Machine-learning estimates, not calculations

With estimated HSE06, we obtain for Na on Ga's site next to Zr on Ga's site in β-Ga2O3 in C2/m (remark: shallow levels aren't counted) a (2+/+) CTL above the VBM of 0.29 eV. Calculations on the complex formed by K incorporated on the Mg sublattice and Sn incorporated on the Mg sublattice in magnesium monoxide with ML-HSE06 (remark: shallow levels aren't counted) yield a (2+/+) CTL above the VBM of 0.13 eV. With ML-estimated HSE06, we obtain for Cl on As's site next to Si on Ga's site in CuAu-I ordered InGaAs2 in P-4m2 (an ordered alloy) (remark: shallow levels aren't counted) a (+/−) CTL above the VBM of 0.6 eV. With ML-estimated HSE06, we obtain for the complex formed by Cl incorporated on the O sublattice and Mo incorporated on the Zr sublattice in monoclinic zirconium(IV) oxide in P21/c, No. 14 (remark: shallow levels aren't counted) a (−/2−) CTL above the VBM of 5.01 eV. Calculations on the complex formed by Mn incorporated on the Hf sublattice and Si incorporated on the Hf sublattice in m-hafnium(IV) oxide with estimated HSE06 (remark: shallow levels aren't counted) yield a (2+/+) CTL above the VBM of 0.62 eV. Calculations on the complex formed by Ti incorporated on the Zn sublattice and a Te monovacancy in zinc telluride with surrogate HSE06 (remark: shallow levels aren't counted) yield a (3+/2+) CTL above the VBM of 0.05 eV. Calculations on the complex formed by S incorporated on the N sublattice and a Fe interstitial in β-trisilicon tetranitride with ML-predicted HSE06 (remark: shallow levels aren't counted) yield a (+/0) CTL above the VBM of 4.03 eV. Calculations on the complex formed by B incorporated on the Si sublattice and Sc incorporated on the Si sublattice in alpha-quartz silicon(IV) oxide with ML-estimated HSE06 (remark: shallow levels aren't counted) yield a (−/2−) CTL above the VBM of 3.65 eV.